## La2Pd4CuB4 [C2/m, monoclinic]
ML-r2SCAN meta-GGA results
bulk modulus: 138 GPa

## VTmRhSi [F-43m, cubic]
ML-r2SCAN meta-GGA results
plasma frequency: 1.49 eV

## Ga0.5625In0.4375As–GaAs heterointerface (substrate: GaAs(110))
ML-HSE06 + spin-orbit coupling results
remark: this method failed a lab check
electron barrier from the first layer into the second: 0.27 eV

## TlSn2Te3 [Immm, orthorhombic]
ML-r2SCAN meta-GGA results
plasma frequency: 3.38 eV